| Crystal | Space group | Method | Result |
|---|---|---|---|
| ordered K$_{0.25}$Na$_{0.75}$Cl | Cmmm | ML-r²SCAN+rVV10 | bulk modulus 25.8 GPa |
| Y2BiIrO8 | Cmmm | ML-hybrid DFT (HSE06) | electronic permittivity 5.52 |